{"compound": "KBaGaO3", "space_group": "Cmce", "system": "at 300 K", "method": "ML-r2SCAN+U", "isotopically pure lattice thermal conductivity [W/(m K)]": 1.4}